According to ML-r²SCAN, orthorhombic Cs$_2$Be$_8$GaP$_7$ (Pnma) has a valence-band hole effective mass of 0.58 mₑ.